formula & symmetry & system & theory & total energy change on exchanging the positions of two nearby atoms [eV] \\
\hline
orthorhombic Tc$_2$FeSi & Pmn2$_1$ & Fe–Tc exchange defect, charge: 0 & ML-DFT-r2SCAN & -0.03 \\
BaRbLa3 & I4mm & Rb and La on each other's sites, charge: 0 & ML-DFT-r2SCAN & 0.07 \\
tetragonal Ni$_9$SnSi$_2$ & P4/mmm & Ni–Sn exchange defect, charge: 0 & ML-DFT-r2SCAN & 1.03 \\
trigonal ZnAlSnSb$_3$ & P3m1 & Al–Sb exchange defect, charge: 0 & ML-DFT-r2SCAN & 1.12 \\
tetragonal ZnIn$_2$SiSb$_4$ & I$\bar{4}$2m & In–Si exchange defect, charge: 0 & ML-r2SCAN+rVV10 & 0.11 \\
orthorhombic CaMnAl$_2$O$_6$ & P2$_1$2$_1$2$_1$ & Mn–Ca exchange defect, charge: 0 & ML-r2SCAN+U & 4.38 \\
δ-Ni$_3$Sb & - & Ni–Sb exchange defect, charge: 0 & ML-DFT-r2SCAN & 2.11 \\
cubic CaPt$_4$Ge$_{12}$ & Im$\bar{3}$ & Ge–Pt exchange defect, charge: 0 & ML-DFT-r2SCAN & 1.39 \\
Pr2BiP2 & I4/mmm & Bi and Pr on each other's sites, charge: 0 & ML-DFT-r2SCAN & 3.67 \\
orthorhombic BiAsTe & Pnma & Bi–Te exchange defect, charge: 0 & ML-r2SCAN+rVV10 & 0.84 \\
orthorhombic ordered BaTe$_{0.5}$Se$_{2.5}$ & Cmm2 & Se–Ba exchange defect, charge: 0 & ML-r2SCAN+rVV10 & 2.58 \\
Sc2TiVGeMo & P1 & Ge and Mo on each other's sites, charge: 0 & ML-DFT-r2SCAN & 0.62 \\
rhombohedral LiLa$_2$Mg$_3$ & R$\bar{3}$m & Mg–La exchange defect, charge: 0 & ML-DFT-r2SCAN & 0.65 \\
trigonal MgZrCu$_4$Si$_2$ & P3m1 & Cu–Si exchange defect, charge: 0 & ML-DFT-r2SCAN & 0.95 \\
KH7C3O3 & C2/m & K and H on each other's sites, charge: 0 & ML-DFT-r2SCAN & 2.61 \\
CoIn2S4 & I-4 & Co and In on each other's sites, charge: 0 & ML-DFT-r2SCAN & 0.67 \\